Machine-learning estimates, not calculations

- cubic perovskite-type SrMoO₃(110) covered by Cr(110): ML-r2SCAN+rVV10 (remark: this method has passed no lab check, and failed one on pairs that react) W_sep 2.84 J/m^2
- monoclinic NbSe₃(001) on cubic Rb₂PbCl₆(100): ML-r2SCAN+rVV10 (remark: this method failed a lab check: work of separation) W_sep 0.24 J/m^2
- K(110) on SrO(110) (rock salt structure): ML-r2SCAN+rVV10 (remark: this method failed a lab check: a work of adhesion's change between two substrates) W_sep 0.76 J/m^2
- cubic NiMnSb(111) on cubic TaIr₃(111): ML-r2SCAN+rVV10 W_sep 4.03 J/m^2
- Fm-3m Ir(110) on Fm-3m HgF2(100): ML-r2SCAN+rVV10 (remark: this method failed a lab check: work of separation) W_sep 2.47 J/m^2
- C15 ZrW₂(110) on hexagonal K₃Bi(0001): ML-r2SCAN+rVV10 (remark: this method failed a lab check: work of separation) W_sep 1.19 J/m^2
- hexagonal LiPd(0001) on hexagonal Ru₇B₃(0001): ML-r2SCAN+rVV10 W_sep 3.33 J/m^2
- P63/mmc Ru(0001) on P6/mmm NdGa2(0001): ML-r2SCAN+rVV10 W_sep 3.96 J/m^2
- Pnma Sr3SiO(010) on Fm-3m NaF(100): ML-r2SCAN+rVV10 W_sep 0.5 J/m^2
- trigonal SrZn₂P₂(0001) on cubic BeSe(111)A: ML-r2SCAN+rVV10 W_sep 0.74 J/m^2
- C2/m Ga4GeO8(20-1) on Fm-3m CaSe(100): ML-r2SCAN+rVV10 W_sep 0.52 J/m^2
- cubic Pd₃Sn(100) on orthorhombic YGe(001): ML-r2SCAN+rVV10 W_sep 3.13 J/m^2
- 6H SiC(0001)A on trigonal HfS₂(0001): ML-r2SCAN+rVV10 W_sep 0.68 J/m^2
- perovskite CaSnO₃(010) on tetragonal AgGaSe₂(101): ML-r2SCAN+rVV10 W_sep 0.6 J/m^2
- P-6m2 WC(10-11) on Pnma Ni2Si(101): ML-r2SCAN+rVV10 W_sep 4.51 J/m^2
- cubic SrMg(111) on cubic ScSb(100): ML-r2SCAN+rVV10 W_sep 1.19 J/m^2
- tetragonal K₂PdCl₄(001) on tetragonal AgTaF₆(001): ML-r2SCAN+rVV10 W_sep 0.73 J/m^2
- hexagonal AlN(101̄0) on rhombohedral Bi₄Te₃(101̄4): ML-r2SCAN+rVV10 W_sep 1.18 J/m^2
- cubic Ba₃SnO(111) on cubic AlAs(111)A: ML-r2SCAN+rVV10 (remark: this method failed a lab check: work of separation) W_sep 1.69 J/m^2
- rhombohedral Ti₅Al₂C₃(0001) on tetragonal TeO₂(100): ML-r2SCAN+rVV10 (remark: this method failed a lab check: work of separation) W_sep 6.37 J/m^2
- Sr-terminated orthorhombic perovskite-type SrHfO₃(010) covered by Au(111): ML-r2SCAN+rVV10 (remark: this method failed a lab check: a work of adhesion's change between two substrates) W_sep 0.83 J/m^2
- FeB-type TiB(210) covered by Rh(001): ML-r2SCAN+rVV10 (remark: this method has passed no lab check, and failed one on pairs that react) W_sep 5.43 J/m^2
- Pnma NiSi(111) on Fm-3m ZrO2(111): ML-r2SCAN+rVV10 (remark: this method failed a lab check: work of separation) W_sep 1.5 J/m^2
- Fd-3m La2Sn2O7(100) on Pna21 CdP2(100): ML-r2SCAN+rVV10 W_sep 1.78 J/m^2